Machine-learning estimates, not calculations

RuB2(100) deposited on Ni3C(11-23) | surrogate r2SCAN+rVV10 | W_sep 4.2 J/m2
R-3m PtCoO2(11-20) on Pm-3m LaSn3(111) | surrogate r2SCAN+rVV10 | W_sep 2.4 J/m2
Fm-3m PtSn2(111) on P-3m1 CaZn2As2(0001) | surrogate r2SCAN+rVV10 (remark: this method failed a lab check: work of separation) | W_sep 0.9 J/m2
ScRh3(110) deposited on AlN(11-20) | surrogate r2SCAN+rVV10 (remark: this method failed a lab check: work of separation) | W_sep 2.3 J/m2
Ru(0001) on C(001) (diamond structure) | surrogate r2SCAN+rVV10 (remark: this method failed its lab check) | W_sep 4 J/m2
I-42d CdGeAs2(101) on Pnma SrZnO2(001) | surrogate r2SCAN+rVV10 | W_sep 0.8 J/m2
Ta5B6(010) deposited on V3Si(110) | surrogate r2SCAN+rVV10 | W_sep 5.6 J/m2
cubic SrZrO3(100) deposited on ScAuSn(100) | surrogate r2SCAN+rVV10 | W_sep 1.3 J/m2
ScPt(110) deposited on Sr4As2O(001) | surrogate r2SCAN+rVV10 (remark: this method failed a lab check: work of separation) | W_sep 1.4 J/m2
P63/mmc NbSe2(0001) on P63/mmc Hf(10-10) | surrogate r2SCAN+rVV10 | W_sep 2.5 J/m2
Sr(001)/SnO2(101) (rutile type) | surrogate r2SCAN+rVV10 (remark: this method failed a lab check: a work of adhesion's change between two substrates) | W_sep 3 J/m2
RbSmS2(0001) deposited on La2O2S(0001) | surrogate r2SCAN+rVV10 | W_sep 0.2 J/m2
W2C(010) deposited on Ca2Al2O5(010) | surrogate r2SCAN+rVV10 (remark: this method failed a lab check: work of separation) | W_sep 2.4 J/m2
Hf3Ge(100) deposited on Re(10-11) | surrogate r2SCAN+rVV10 | W_sep 4.7 J/m2
TiAl3(112) deposited on Hf2Te(100) | surrogate r2SCAN+rVV10 | W_sep 2.1 J/m2
P-31m PbSb2O6(10-12) on Cmc21 Ca3Ti2O7(100) | surrogate r2SCAN+rVV10 | W_sep 1.3 J/m2
Fd-3m Ge(100) on Pnma Sb2Se3(101) | surrogate r2SCAN+rVV10 | W_sep 1 J/m2
Ir(100) deposited on PtP2(100) | surrogate r2SCAN+rVV10 (remark: this method failed a lab check: work of separation) | W_sep 3.9 J/m2
I4/mcm W5Si3(110) on P42/nmc HfO2(101) | surrogate r2SCAN+rVV10 (remark: this method failed a lab check: work of separation) | W_sep 1.5 J/m2
W(110) on Pt-ended PtCoO2(0001) (delafossite structure) | surrogate r2SCAN+rVV10 (remark: this method has passed no lab check, and failed one on pairs that react) | W_sep 6.9 J/m2
Y3Ge4(001) deposited on HfSi(110) | surrogate r2SCAN+rVV10 | W_sep 2.1 J/m2
FeCo(110) deposited on Ag2SeO4(011) | surrogate r2SCAN+rVV10 (remark: this method failed a lab check: work of separation) | W_sep 2.5 J/m2
TaGe2(0001) deposited on CaI2(0001) | surrogate r2SCAN+rVV10 (remark: this method failed a lab check: work of separation) | W_sep 0.3 J/m2
Ti(0001) deposited on NdAlO3(0001) | surrogate r2SCAN+rVV10 (remark: this method failed a lab check: work of separation) | W_sep 2.5 J/m2